# A fitted model's guesses for real and hypothetical materials (not simulated directly)

ML-r²SCAN run on orthorhombic GaMgN6Ta2Zr2 (space group Cmcm), (001) facet finished: work function = 3.70 eV
ML-r²SCAN run on YIn3C3 (space group P63/mmc), (10-10) surface finished: surface energy = 1.14 J/m²
ML-r2SCAN+rVV10 run on rhombohedral In2Mg3S6 (space group R3), (01-15) facet finished: surface energy = 0.69 J/m²
ML-r2SCAN+rVV10 run on tetragonal CuAlTe2(001)/trigonal La2O3(0001) (remark: this method failed a lab check) finished: work of separation = 0.31 J/m²
ML-r²SCAN run on rhombohedral CCo4 (space group R-3m), (01-15) facet finished: work function = 4.85 eV
ML-HSE06 run on tetragonal NbO4Sc (space group I41/amd) finished: static permittivity = 25.9
ML-r2SCAN+rVV10 run on K(110) on TaN-ended TaN(10−11) (tungsten carbide structure) (remark: this method failed a lab check) finished: work of separation = 0.90 J/m²
ML-HSE06 run on Zn4Ag2Mn3O8Se2 (space group I4/mmm) finished: estimated band gap = 0.00 eV
ML-r²SCAN run on orthorhombic F4HgTl2 (space group Cmmm) finished: shear modulus = 7.3 GPa
ML-r2SCAN+rVV10 with HSE06 band edges run on film of trigonal MgBe2N2(0001) on tetragonal ZnIn2Te4(100) finished: valence offset (film less substrate) = 0.36 eV
ML-r2SCAN+rVV10 run on amorphous In31.2Sn3.8Nb3O62 (remark: a learned potential made the glass) finished: density = 6.70 g/cm³
an ML model of a dielectric-dependent hybrid + SOC run on LaLuO3/AgNbO3 heterostructure, strained to SrTiO3 (001) (remark: this method failed a lab check) finished: hole barrier from the first layer into the second = -0.34 eV
ML-r2SCAN+rVV10 run on bilayer Sr2CuO2Br2 (remark: this method failed a lab check) finished: work of separation = 0.297 J/m²
ML-r²SCAN run on trigonal AgOTi2 (space group P-3m1) finished: bulk modulus = 149 GPa
ML-r²SCAN run on SrGa2O4 (space group P31m) finished: static permittivity = 10.4
ML-r²SCAN run on Ba6Ra9Ca10Si10N30 (space group C2/c), at 300 K finished: isotopically pure lattice thermal conductivity = 1.27 W/(m K)